Properties predicted by machine learning for real and hypothetical materials (not calculations).

Crystal & Space group & System & Functional & Remark & Result \\
\hline
melt-quenched amorphous P₂O₅–TeO₂–SrO (41.8 mol% P₂O₅, 46.8 mol% TeO₂, 11.3 mol% SrO) & - & - & ML-r²SCAN with HSE06's shift & a learned potential made the glass; this method failed a lab check & estimated E_Tauc 4.1 eV \\
rhombohedral MgCO₃(10-14) covered by tetragonal GeO₂(110) & - & - & ML-r²SCAN+rVV10 & this method failed a lab check & work of separation W_sep 0.8 J/m2 \\
monoclinic F₁₆Ir₂Ra₃ & P2₁/c & - & ML-r²SCAN and r²SCAN+rVV10 & - & static dielectric constant 8 \\
Pm-3m SmRh(110) on R-3m BaNiF6(11-20) & - & - & ML-r²SCAN+rVV10 with HSE06 band edges & this method failed a lab check; 4f levels left out & n-SBH 0.4 eV \\
tetragonal As₂HfTi₂Zr & I4mm & - & ML-r²SCAN & - & estimated energy band gap 0.0 eV \\
Zn₃Ru/amorphous ZrO₂ & - & - & ML-r²SCAN & a learned potential made the glass & unrelaxed work of adhesion 1.1 J/m2 \\
melt-quenched amorphous Sc₀.₈₆W₀.₁Al₀.₀₄O₀.₇₄N₀.₆₁ & - & - & ML-r²SCAN+rVV10 & a learned potential made the glass & E 145 GPa \\
tetragonal BeHf₂O₆Sr & P4₂mc & - & ML-r²SCANh & - & estimated energy band gap 5.4 eV \\
rhombohedral B₁₄₄Mg₁₅N₁₆Zn & R3m & - & ML-r²SCAN & - & electron effective mass m* 0.6 m_e \\
monoclinic In₄MgO₁₂Pd₂Rb₂ & C2/m & - & ML-HSE & - & optical permittivity ε_opt 3.9 \\
β-AlGaO3/β-Al0.75Ga1.25O3 on β-AlIn0.25Ga0.75O3(001) & - & - & an ML model of a dielectric-dependent hybrid + SOC & this method failed a lab check & Ec(second layer) - Ec(first layer) -0.3 eV \\
melt-quenched amorphous SiO₂–Ta₂O₅–Nb₂O₅ (66.7 mol% SiO₂, 26.7 mol% Ta₂O₅, 6.7 mol% Nb₂O₅) & - & - & ML-r²SCAN & a learned potential made the glass & static k value 9 \\
cubic BiK₂Rb & Fm-3m & Ba_{K} & an ML model of the study of a defect (r²SCAN, against HSE06's band edges) & further charges may be stable & defect formation energy at mid-gap under the most favorable growth conditions 0.0 eV \\
hexagonal CrTe (chromium(II) telluride) & P6₃/mmc & vacancy-mediated Cr self-diffusion, path: the easiest & ML-r²SCAN on a learned potential's paths & - & diffusion energy barrier 0.8 eV \\
CaAu₅/Ga₂AsP(110) Schottky junction & - & - & ML-r²SCAN with HSE06 band edges & this method failed a lab check & n-SBH 1.2 eV \\
tetragonal CuO₂Zn & P4₂/mmc & (111) surface plane & ML-r²SCAN+U & - & VBM depth below vacuum 5.6 eV \\
tetragonal Mg₂O₈Si₂Ti & P4bm & interchange of one Si atom and one Ti atom, charge: 0 & ML-r²SCAN & - & formation energy of a pair of neighbouring anti-site defects 1.9 eV \\
orthorhombic NO₂YZr & Ibca & - & ML-r²SCAN & - & B0 175 GPa \\
TlGeO3 & Pm-3m & - & ML-r²SCAN & - & B0 193 GPa \\
monoclinic Cr₄N & C2/m & (100) surface plane & ML-r²SCAN & - & surface energy per unit area 2.0 J/m2 \\
monoclinic CuRbTe₂ & P2₁/c & Te_{Cu}, at the chemical potential limit most favorable to the defect & ML-r²SCAN+rVV10 with HSE06 band edges & further charges may be stable & formation energy with the Fermi level at midgap 1.3 eV \\
V3Si on 4H-SiC(000-1) & - & - & ML-r²SCAN & - & energy per unit interface area 2.0 J/m2 \\
tetragonal PdRu₉V₂ & P4/mmm & - & ML-r²SCAN & - & Drude plasma energy ħΩ_p 5.2 eV \\
orthorhombic As₄GePt₆Rh₂Y₃ & Cmmm & (100) surface plane & ML-r²SCAN & - & surface energy per unit area 1.1 J/m2 \\